Machine-learning estimates, not calculations

When Im-3m V(110) on P4/nmm BaZrN2(001) is calculated with surrogate r²SCAN+rVV10 (remark: this method failed a lab check: work of separation), the work of separation per unit area is 0.91 J/m2.
When F-43m ScPdSb (100)/P212121 BeO2H2 (001) is calculated with surrogate r²SCAN+rVV10, the work of separation per unit area is 0.97 J/m2.
When Pnma PbCl2(101) on Fm-3m MgO(100) is calculated with surrogate r²SCAN+rVV10, the work of separation per unit area is 0.35 J/m2.
We ran surrogate r²SCAN+rVV10 on P6/mmm YGa2 (10-11)/Fm-3m barium fluoride (111) (remark: this method failed a lab check: work of separation) and found that its work of separation per unit area is 0.77 J/m2.
When R-3m boron subphosphide (0001)/R-3c Al6Ge5 (10-11) is calculated with surrogate r²SCAN+rVV10, the work of separation per unit area is 2.83 J/m2.
When I4/mmm hafnium dihydride (112)/Fd-3m germanium (111) is calculated with surrogate r²SCAN+rVV10 (remark: this method failed a lab check: work of separation), the work of separation per unit area is 2.06 J/m2.
We ran surrogate r²SCAN+rVV10 on Fd-3m silicon (100)/I4/mmm bismuth oxytelluride (101) and found that its work of separation per unit area is 1.21 J/m2.
When P4/mmm TiAlN2 (110) [rock salt (100)]/Fm-3m barium fluoride (110) is calculated with surrogate r²SCAN+rVV10 (remark: this method failed a lab check: work of separation), the work of separation per unit area is 0.83 J/m2.
We ran surrogate r²SCAN+rVV10 on I4/mcm dihafnium silicide (001)/Pm-3m niobium monoxide (100) and found that its work of separation per unit area is 4.43 J/m2.
When Fd-3m LaPt2 (111)/Fddd titanium disilicide (001) is calculated with surrogate r²SCAN+rVV10, the work of separation per unit area is 3.05 J/m2.
When Fm-3m aluminum (100)/P63/mmc titanium silicon carbide (10-12) is calculated with surrogate r²SCAN+rVV10, the work of separation per unit area is 2.77 J/m2.
When Fdd2 platinum tetrafluoride (100)/C2/c tin niobate (100) is calculated with surrogate r²SCAN+rVV10, the work of separation per unit area is 1.3 J/m2.
We ran surrogate r²SCAN+rVV10 on Pm-3n V3Ge (100)/Fm-3m strontium oxide (100) (remark: this method failed a lab check: work of separation) and found that its work of separation per unit area is 1.33 J/m2.
We ran surrogate r²SCAN+rVV10 on P63/mmc vanadium aluminum carbide (0001)/P63/mmc cadmium (0001) and found that its work of separation per unit area is 3.1 J/m2.
When Fd-3m germanium (100)/Fm-3m calcium telluride (100) is calculated with surrogate r²SCAN+rVV10, the work of separation per unit area is 0.67 J/m2.
When Pm-3m nickel monoaluminide (111)/P63/mmc AlTi4N3 (0001) is calculated with surrogate r²SCAN+rVV10, the work of separation per unit area is 4.6 J/m2.
When P63/mmc nickel antimonide (10-10)/Fm-3m lithium telluride (110) is calculated with surrogate r²SCAN+rVV10 (remark: this method failed a lab check: work of separation), the work of separation per unit area is 0.41 J/m2.
We ran surrogate r²SCAN+rVV10 on Fm-3m copper (100)/Pnma strontium metavanadate (100) (remark: this method failed a lab check: work of separation) and found that its work of separation per unit area is 0.57 J/m2.
When Pnma zirconium monogermanide (001)/Pm-3m ScPd3 (110) is calculated with surrogate r²SCAN+rVV10, the work of separation per unit area is 2.92 J/m2.
We ran surrogate r²SCAN+rVV10 on Pnnm indium monosulfide (010)/R-3m thallium bismuth sulfide (10-14) and found that its work of separation per unit area is 1.11 J/m2.
We ran surrogate r²SCAN+rVV10 on Pm-3m TiIr3(111) on P63mc BeO(0001)A (remark: this method failed a lab check: work of separation) and found that its work of separation per unit area is 1.74 J/m2.
When iridium (111) in contact with Ca-ended orthorhombic perovskite-type calcium stannate (010) is calculated with surrogate r²SCAN+rVV10 (remark: this method failed a lab check: a work of adhesion's change between two substrates), the interface separation energy is 1.16 J/m2.
We ran surrogate r²SCAN+rVV10 on I-4 zinc aluminum selenide (100)/P4/nmm calcium hydride chloride (001) and found that its work of separation per unit area is 0.21 J/m2.
We ran surrogate r²SCAN+rVV10 on R-3m PdCoO2 (01-15)/R-3m thallium bismuth sulfide (0001) (remark: this method failed a lab check: work of separation) and found that its work of separation per unit area is 1.04 J/m2.